{"formula": "Nb2 Pt3 Se8", "sg": "Pbam", "case": "Nb_Pt defect, defect formation energy minimized over growth conditions", "xc": "ML-r2SCAN with HSE06 band edges", "remark": "further charges may be stable", "energy of defect formation with the Fermi level at the gap centre [eV]": 0.72}